Values estimated by a neural network for possibly hypothetical materials

We ran ML-r2SCAN meta-GGA on SrGe2Si2O7 (space group R-3) (300 K) and found that its kL (no isotope scattering) is 4.4 W m⁻¹ K⁻¹. We ran ML-r2SCAN+rVV10 on a film of Pm-3m ZrRu(111) on Fm-3m PbS(100) (remark: this method failed a lab check) and found that its ideal work of separation (W_sep) is 2.57 J m⁻². We ran ML-DD-RSH-CAM on the O vacancy in BiCaO2Cl (space group P21/m) (remark: further charges may be stable) and found that its (0/+1) defect level above the top of the valence band is 3.11 eV. We ran ML-r2SCAN+rVV10 with HSE06 band edges on P-3m1 SrMg2As2(0001) covered by I41/a SrWO4(001), fit 2 and found that its VBO (film relative to the substrate) is -4.54 eV. When N25H31O2Rh (space group P1) is calculated with ML-r2SCAN+rVV10, the conduction-band effective mass is 28 m0. We ran ML-r2SCAN+U on TaCaSi4O10 (space group P1) and found that its predicted energy gap is 1.36 eV. We ran an ML model of the study of a defect (r2SCAN, against HSE06's band edges) on the H interstitial in B8SbAs7 (space group F-43m) (remark: further charges may be stable) and found that its defect formation energy (DFE) with EF at the center of the band gap, under defect-favoring growth conditions is 2.77 eV. We ran ML-r2SCAN meta-GGA on AuAgAl (space group P-62m) and found that its formation energy per atom is -0.20 eV/atom. We ran ML-r2SCAN meta-GGA on PdScB (space group Fmmm) and found that its Drude plasma frequency is 3.55 eV. We ran ML-r2SCAN+rVV10 with HSE06 band edges on substitutional Ta on the Mo site in MoS2 (space group P63/mmc) (remark: further charges may be stable) and found that its acceptor ionization energy (−1/0) is 0.10 eV. When the Cd–Mg exchange defect in Cd3Zn2Mg5S10 (space group P-31m) (charge: 0) is calculated with ML-r2SCAN+rVV10, the E_f (close antisite pair) is -0.20 eV. When Sc2RuRh (space group Fm-3m) is calculated with ML-r2SCAN meta-GGA, the ρ(300 K) is 3.99 μΩ-cm. When Ru2VTa (space group I4/mmm) is calculated with ML-r2SCAN meta-GGA, the shear modulus G is 89 GPa. We ran ML-r2SCAN meta-GGA on CdNd2Sr5Ge4O17 (space group Pm) and found that its high-frequency dielectric constant is 3.60. We ran ML-r2SCAN+rVV10 on bilayer AcI3 (remark: this method failed a lab check) and found that its work of adhesion (Wad) is 0.207 J m⁻². We ran ML-r2SCAN+rVV10 on Si-Y-Sr-O glass (cation ratio Si:Y:Sr = 77:15:8) (remark: a learned potential made the glass) and found that its tensile modulus is 69 GPa.